{"compound": "NbMg2Ge6", "space_group": "Imm2", "method": "ML-r²SCAN", "√⟨v_F²⟩ [×10⁵ m/s]": 5.94}
{"compound": "CoFeU2", "space_group": "P4/mmm", "method": "ML-r²SCAN", "√⟨v_F²⟩ [×10⁵ m/s]": 3.25}
{"compound": "Pd4LaSb4", "space_group": "P42/n", "method": "ML-r²SCAN", "√⟨v_F²⟩ [×10⁵ m/s]": 4.48}
{"compound": "Hf2Al3", "space_group": "C2/m", "method": "ML-r²SCAN", "√⟨v_F²⟩ [×10⁵ m/s]": 4.96}
{"compound": "Ga2Au5Sr", "space_group": "Immm", "method": "ML-r²SCAN", "√⟨v_F²⟩ [×10⁵ m/s]": 8.0}
{"compound": "SnCr3V4Ti6Sc18", "space_group": "I-4", "method": "ML-r²SCAN", "√⟨v_F²⟩ [×10⁵ m/s]": 1.20}
{"compound": "Ir3Au2B5", "space_group": "Imm2", "method": "ML-r²SCAN", "√⟨v_F²⟩ [×10⁵ m/s]": 5.18}
{"compound": "Nd2Sr", "space_group": "I4/mmm", "method": "ML-r²SCAN", "√⟨v_F²⟩ [×10⁵ m/s]": 3.10}